Estimates for ideal, clean interfaces

Ir3Si(110) [I4/mcm] on ZrTe3(001) [P2_1/m]
functional: surrogate r2SCAN+rVV10
W_sep: 2.04 J m⁻²